# A fitted model's guesses (not first-principles results)

We ran ML-r2SCAN meta-GGA on a (10$\bar{1}$1) slab of Ba$_2$HgTeO$_6$ (R$\bar{3}$, #148) (from the bulk band edges) and found that its valence band maximum below the vacuum level is 4.77 eV.
We ran ML-r2SCAN meta-GGA on a (110) slab of anhydrous beryllium sulfate (Pnma, #62) (from the bulk band edges) and found that its valence band maximum below the vacuum level is 9.59 eV.
We ran ML-HSE06 hybrid DFT on a (110) slab of Li$_3$AgS$_2$ (Ibam, #72) (from the bulk band edges) and found that its valence band maximum below the vacuum level is 4.99 eV.
When a (101) slab of silicon(IV) sulfide (I$\bar{4}$2d, #122) (from the bulk band edges) is calculated with ML-HSE06 hybrid DFT, the valence band maximum below the vacuum level is 8.06 eV.